Machine-learning estimates, not calculations

Compound & Symmetry & Case & Method & Remark & Result \\
\hline
Nb & Im-3m & Na hopping via vacancies, bcc, on Nb's site, paired with a vacancy of Nb & surrogate r2SCAN & - & rate-limiting migration barrier 1.13 eV \\
rutile TiO2 & P42/mnm & Be_Ti substitution next to substitutional Na on the Ti sublattice & estimated HSE06 & shallow levels aren't counted & E(-3/-5) − E_VBM 1.2 eV \\
cubic BAs & F-43m & Br on As's site next to Mg on B's site & estimated HSE06 & - & binding energy (positive if they attract) (Fermi level at mid-gap) 1.58 eV \\
InGaAs2 & - & Ru_i in charge state +1, ordered zinc-blende & ML-predicted HSE06 & - & long-range migration barrier 0.6 eV \\
quartz (SiO2) & P3221 & first-neighbour pair formed by C substituting for O and Ga substituting for O & estimated HSE06 & - & complex binding energy, C_O(-1) + Ga_O(-1) → C_O–Ga_O(-2) 0.82 eV \\
4H-SiC & - & complex of the Na_i defect and an empty Si lattice site at nearest-neighbour separation & ML-estimated HSE06 & shallow levels aren't counted & energy of the -2/-3 transition above the valence band top 2.48 eV \\
W & - & C(W) diffusing via V(W), bcc & surrogate r2SCAN & - & migration enthalpy 1.86 eV \\
BN & - & Co on interstitial sites with charge +2, hexagonal & surrogate HSE06 & - & migration energy 0.41 eV \\
antiferrodistortive SrTiO3 & - & scandium in place of one titanium atom beside substitutional carbon on the oxygen sublattice & ML-HSE06 & shallow levels aren't counted & location of ε(-2/-3) above the valence band edge 2.9 eV \\
hafnon, HfSiO4 & - & nearest-neighbour configuration of substitutional Y on the Hf site and a single In atom replacing Hf & surrogate HSE06 & - & charge-conserving binding energy for In_Hf(+1) + Y_Hf(0) → In_Hf–Y_Hf(+1) 0.28 eV \\
alpha-BeO & - & extra, interstitial Na atom beside substitutional Zr on the Be sublattice & ML-predicted HSE06 & - & binding energy (positive if they attract) (Zr_Be(-1) + Na_i(-1) → Zr_Be–Na_i(-2)) 2.57 eV \\
C & Fd-3m & substitutional K on the C site immediately neighbouring the Ge-on-C substitution & estimated HSE06 & - & neutral complex dissociation energy 2.06 eV \\